Estimates for ideal, clean interfaces

At the ML-estimated r²SCAN+rVV10 level, TiRu(100) [Pm$\bar{3}$m] on Ga$_{2}$Se$_{3}$(010) [Cc] (remark: this method failed a lab check: work of separation) shows an interface separation energy of 2.45 J m⁻². According to ML-estimated r²SCAN+rVV10, TbAs(100) [Fm$\bar{3}$m] on MoSi$_{2}$(101) [I4/mmm] has an interface separation energy of 1.72 J m⁻². According to ML-estimated r²SCAN+rVV10, NbTe$_{4}$(100) [P4/mcc] on TaAs(001) [I4$_{1}$md] has an interface separation energy of 2.07 J m⁻². According to ML-estimated r²SCAN+rVV10, LiTl(111) [Pm$\bar{3}$m] on La(0001) [P6$_{3}$/mmc] has an interface separation energy of 1.7 J m⁻². At the ML-estimated r²SCAN+rVV10 level, SrZn$_{2}$P$_{2}$(0001) [P$\bar{3}$m1] on SrMg$_{2}$N$_{2}$(0001) [P$\bar{3}$m1] shows an interface separation energy of 1.15 J m⁻². According to ML-estimated r²SCAN+rVV10, Nb$_{2}$Se(001) [C2/m] on TaAs(001) [I4$_{1}$md] has an interface separation energy of 3.02 J m⁻². According to ML-estimated r²SCAN+rVV10, BaAg$_{2}$(011) [Imma] on TmIn$_{3}$(110) [Pm$\bar{3}$m] has an interface separation energy of 1.37 J m⁻². At the ML-estimated r²SCAN+rVV10 level, AlSb(110) [F$\bar{4}$3m] on NiO(100) [Fm$\bar{3}$m] shows an interface separation energy of 0.72 J m⁻². At the ML-estimated r²SCAN+rVV10 level, ZnCN$_{2}$(110) [I$\bar{4}$2d] on RbTmO$_{2}$(10$\bar{1}$4) [R$\bar{3}$m] shows an interface separation energy of 0.67 J m⁻². According to ML-estimated r²SCAN+rVV10, BaMg$_{2}$Sb$_{2}$(10$\bar{1}$1) [P$\bar{3}$m1] on Zr$_{3}$GeO$_{8}$(103) [I$\bar{4}$2m] has an interface separation energy of 1.76 J m⁻². According to ML-estimated r²SCAN+rVV10, Co$_{2}$FeSi(111) [Fm$\bar{3}$m] on Cr$_{3}$C(010) [Pnma] has an interface separation energy of 6.04 J m⁻². At the ML-estimated r²SCAN+rVV10 level, YMg(100) [Pm$\bar{3}$m] on Cr$_{3}$C$_{2}$(001) [Pnma] shows an interface separation energy of 3.06 J m⁻². According to ML-estimated r²SCAN+rVV10, SrZrN$_{2}$(10$\bar{1}$4) [R$\bar{3}$m] on Rb$_{2}$O(110) [Fm$\bar{3}$m] has an interface separation energy of 0.7 J m⁻². At the ML-estimated r²SCAN+rVV10 level, MgB$_{2}$(0001) [P6/mmm] on Ge(100) [Fd$\bar{3}$m] (remark: this method failed a lab check: work of separation) shows an interface separation energy of 2.43 J m⁻². According to ML-estimated r²SCAN+rVV10, PtCoO$_{2}$(11$\bar{2}$0) [R$\bar{3}$m] on FePd(001) [P4/mmm] has an interface separation energy of 3.92 J m⁻². At the ML-estimated r²SCAN+rVV10 level, Im-3m Ta(111) on R-3m Y2C(0001) shows an interface separation energy of 2.51 J m⁻².